Neural-network predictions for real and hypothetical materials.

Crystal; Symmetry; Case; Functional; Remark; Result
C11H16Cl2N2OPd; C2; -; ML-r2SCAN+rVV10; -; average electron effective mass 7.9 m_0
Cr (110)/1L SnSe junction; -; -; ML-r2SCAN+rVV10; -; rigid work of separation 4.11 J m⁻²
Mg5Ti8NbC4N; Pmc21; (102) surface; ML-r2SCAN meta-GGA; -; work function φ 3.64 eV
Y4Ni3Ge; Pm; -; ML-r2SCAN meta-GGA; -; E_form -0.53 eV atom⁻¹
ScRuB2; Pnma; B and Ru on each other's sites, charge: 0; ML-r2SCAN meta-GGA; -; total energy change on exchanging the positions of two nearby atoms 3.17 eV
Hf3 Ir2 Y1; Pmc21; -; ML-r2SCAN meta-GGA; -; ρ(300 K) 88 μΩ·cm
Sr2ZrBe2O6; Pbca; -; ML-r2SCAN meta-GGA; -; high-frequency dielectric constant 3.53
Se1 Tc2 V4; Fd-3m; -; ML-r2SCAN meta-GGA; -; predicted E_gap 0.00 eV
AlGaSb2; P-4m2; Ga vacancy, in the growth that favours it most; ML-r2SCAN with HSE06 band edges; further charges may be stable; formation energy for EF in the middle of the band gap 2.05 eV
Si4As2Se7S4; R32; (10-10) surface; ML-RPBE; -; H adsorption energy (RPBE) 0.46 eV
film of ZnS (110) [F-43m] on Sr2PdO3 (001) [Immm]; -; -; ML-r2SCAN+rVV10 with HSE06 band edges; -; VBO (ZnS − Sr2PdO3) -1.00 eV
F3 Mn1 O4 Rb2 S1; Pbcn; -; ML-r2SCAN+U; -; mh* 8.1 m_0
Al(111) on ZrO2(001) (tetragonal zirconia structure); -; -; ML-r2SCAN+rVV10 with HSE06 band edges; -; Schottky barrier height for electrons 0.92 eV
Zr; P63/mmc; Sn at infinite dilution; ML-r2SCAN meta-GGA; -; solution energy relative to the elemental solute -1.29 eV
amorphous Zr85Hf15; -; -; ML-r2SCAN meta-GGA; a learned potential made the glass; mass density 7.54 g/cc
SrCaSn (101) [Pnma]/MoS2 (0001) [R3m] junction; -; -; ML-r2SCAN+rVV10; this method failed a lab check; separation work 0.78 J m⁻²